compound, space group, method, result
Ga2ThCl6, "Pnnm, no. 58", ML-r2SCAN+rVV10 shifted to the HSE06 gap, onset of direct absorption at 1 per μm 4.47 eV
Tl2Tc3S6, "C2/c, no. 15", ML-DFT-r2SCAN, predicted least direct gap 1.14 eV